Estimates for ideal, clean interfaces

{"formula": "film of I4̄2d ZnCN₂(110) on P4/nmm TmOI(001)", "xc": "ML-estimated r2SCAN+rVV10", "work of separation [J/m²]": 0.23}
{"formula": "P43212 Y2Ge2O7(001) on Fm-3m Rb2PtCl6(100)", "xc": "ML-estimated r2SCAN+rVV10", "work of separation [J/m²]": 0.62}
{"formula": "Fm-3m YB12(110) on Fd-3m Si(110)", "xc": "ML-estimated r2SCAN+rVV10", "remark": "this method failed a lab check: work of separation", "work of separation [J/m²]": 3.36}
{"formula": "film of P6₃/mmc Zr(101̄0) on Im3̄m Mo(100)", "xc": "ML-estimated r2SCAN+rVV10", "work of separation [J/m²]": 4.95}
{"formula": "film of Pm3̄m ScAl₃(110) on Fm3̄m Mg₂Sn(110)", "xc": "ML-estimated r2SCAN+rVV10", "remark": "this method failed a lab check: work of separation", "work of separation [J/m²]": 1.41}
{"formula": "film of P4₂/mnm Ti₂N(111) on R3m InSe(0001)", "xc": "ML-estimated r2SCAN+rVV10", "remark": "this method failed a lab check: work of separation", "work of separation [J/m²]": 2.09}
{"formula": "film of F4̄3m ZnSe(110) on Pnma La₂TiO₅(001)", "xc": "ML-estimated r2SCAN+rVV10", "work of separation [J/m²]": 1.16}
{"formula": "film of Pc Ag₂ZnSiO₄(010) on P4₂/mnm ZnF₂(101)", "xc": "ML-estimated r2SCAN+rVV10", "work of separation [J/m²]": 0.84}